Predictions of a model fitted to DFT for materials that may not exist (not simulated directly)

Formula  Space group  Method  Remark  Result
SiO2/HfO2 (amorphous, oxide dipole layer with Nb/Nd = 75/25)  -  ML-r2SCAN  a learned potential made the glass; this method failed a lab check; the HfO2 is largely crystalline  threshold voltage shift ΔV_th -0.239 V
ordered K0.25Rb0.75F  P1  ML-r²SCAN, quasi-harmonic to first order  -  α_V/3 at 300 K (r2SCAN) 30.1 ×10⁻⁶ K⁻¹
GaVS2  P63/mmc  ML-r²SCAN+rVV10  -  plasma energy 2.46 eV
LaAu3Si2(10-11)  R3  ML-r2SCAN  -  surface formation energy 0.87 J m-2